ML estimates

Q: What does an ML model of the study of adsorption in HSE06 (starting from r2SCAN's structures) give for the (0001) surface plane of Ni5Pd3 (space group #166)?
A: The hydrogen adsorption energy calculated with the HSE06 hybrid functional is -0.37 eV.

Q: What does ML-r2SCAN give for the (010) surface plane of Au3GaSi (space group #63)?
A: The r²SCAN adsorption energy of F is -0.51 eV.

Q: What does an ML model of the study of adsorption in HSE06+D4 (starting from r2SCAN's structures) give for the (100) surface plane of LuTi3N2 (space group #38)?
A: The ΔE_ads of S (HSE06-D4) is -3.80 eV.

Q: What does ML-RPBE give for the (11-20) surface of CdAlSbS (space group R3m)?
A: The E_ads of CO (RPBE) is -0.34 eV.

Q: What does an ML model of the study of adsorption in HSE06+D4 (starting from r2SCAN's structures) give for the (301) surface plane of MnPt8 (space group #139)?
A: The ΔE_ads of H (HSE06-D4) is -0.74 eV.

Q: What does an ML model of the study of adsorption in HSE06 (starting from r2SCAN's structures) give for the (100) surface plane of Ca2PtIrO6 (space group #12)?
A: The HSE06 adsorption energy of CO is -1.13 eV.

Task: estimate the ML-RPBE result for the (011) surface of Ba3Ni6As2P4 (space group Immm).
Answer: E_ads of COOH (RPBE) -0.68 eV

Q: What does ML-RPBE give for the (001) surface of TaNi4Ga5 (space group P4/nmm)?
A: The H adsorption energy (RPBE) is -0.22 eV.

Q: What does an ML model of the study of adsorption in HSE06+D4 (starting from r2SCAN's structures) give for the (201) surface of Pu2Ni2In (space group P4/mbm)?
A: The ΔE_ads of S (HSE06-D4) is -2.71 eV.

Q: What does ML-r2SCAN give for the (130) surface plane of UMo4C4 (space group #87)?
A: The r²SCAN adsorption energy of Cl is -2.25 eV.

Task: estimate the ML-r2SCAN result for the (101) surface plane of Th3Mn6MoRu2 (space group #62).
Answer: adsorption energy of CO calculated with the r²SCAN functional -2.62 eV

Task: estimate the ML-RPBE result for the (110) surface of BeSiAs2 (space group I-42d).
Answer: E_ads of NH2 (RPBE) -0.34 eV

Task: estimate the ML model of the study of adsorption in HSE06 (starting from r2SCAN's structures) result for the (02-21) surface plane of Ca3Ta4Zn3Sn3O22 (space group #143).
Answer: hydrogen adsorption energy calculated with the HSE06 hybrid functional -0.50 eV

Task: estimate the ML model of the study of adsorption in HSE06+D4 (starting from r2SCAN's structures) result for the (001) surface of Ce4N2Te2S (space group C2/m).
Answer: ΔE_ads of O (HSE06-D4) -0.98 eV

Q: What does ML-RPBE give for the (100) surface plane of HfZrC (space group #12)?
A: The O adsorption energy (RPBE) is -3.20 eV.

Task: estimate the ML-RPBE result for the (115) surface plane of TaNi15Ru4 (space group #123).
Answer: N adsorption energy (RPBE) -0.57 eV

Task: estimate the ML-RPBE result for the (10-10) surface plane of Ag3Zn4 (space group #176).
Answer: H adsorption energy (RPBE) 0.27 eV

Q: What does an ML model of the study of adsorption in HSE06 (starting from r2SCAN's structures) give for the (31-3) surface plane of Zr4Sb2N3 (space group #8)?
A: The oxygen adsorption energy calculated with the HSE06 hybrid functional is -1.16 eV.

Task: estimate the ML-RPBE result for the (112) surface plane of Ca4CdIn3 (space group #139).
Answer: S adsorption energy (RPBE) -2.21 eV

Task: estimate the ML model of the study of adsorption in HSE06 (starting from r2SCAN's structures) result for the (114) surface plane of Y5V7Zn23Cu14 (space group #99).
Answer: HSE06 adsorption energy of CO -1.91 eV

Q: What does ML-RPBE give for the (10-10) surface of Ba3ScRu2O9 (space group P-3m1)?
A: The E_ads of CO (RPBE) is -1.11 eV.

Task: estimate the ML-RPBE result for the (001) surface plane of Mg3Pt6HgGa2 (space group #139).
Answer: Cl adsorption energy (RPBE) -0.17 eV

Task: estimate the ML-RPBE result for the (110) surface of Zn3Te3RuAu4 (space group C2/c).
Answer: O adsorption energy (RPBE) 1.40 eV

Q: What does ML-BEEF-vdW, on RPBE's structures give for the (01-15) surface plane of Sc4Cu3In (space group #166)?
A: The H adsorption energy (BEEF-vdW) is -0.78 eV.

Q: What does ML-RPBE give for the (001) surface of Ti5Ga2Ge3Pd5 (space group P1)?
A: The E_ads of OH (RPBE) is -0.70 eV.

Task: estimate the ML model of the study of adsorption in HSE06+D4 (starting from r2SCAN+rVV10's structures) result for the (10-10) surface plane of Ca5In2S8 (space group #164).
Answer: ΔE_ads of H (HSE06-D4) 0.35 eV

Q: What does an ML model of the study of adsorption in HSE06+D4 (starting from r2SCAN's structures) give for the (111) surface plane of TaZnGa2 (space group #123)?
A: The OH adsorption energy (HSE06+D4) is -0.74 eV.

Q: What does an ML model of the study of adsorption in HSE06+D4 (starting from r2SCAN's structures) give for the (2-1-12) surface plane of Er2Ba2C3 (space group #162)?
A: The ΔE_ads of Cl (HSE06-D4) is -3.14 eV.

Task: estimate the ML-r2SCAN result for the (001) surface of Cu2Ni2PdW (space group I4/mmm).
Answer: adsorption energy of H2O calculated with the r²SCAN functional -0.40 eV

Q: What does an ML model of the study of adsorption in HSE06 (starting from r2SCAN's structures) give for the (001) surface plane of Li6La7In16GeRu (space group #129)?
A: The hydrogen adsorption energy calculated with the HSE06 hybrid functional is -0.26 eV.

Task: estimate the ML-r2SCAN result for the (100) surface plane of bcc Mg.
Answer: r²SCAN adsorption energy of H -0.21 eV

Q: What does ML-r2SCAN give for the (0001) surface plane of HfAuNi6 (space group #187)?
A: The r²SCAN adsorption energy of H is -0.86 eV.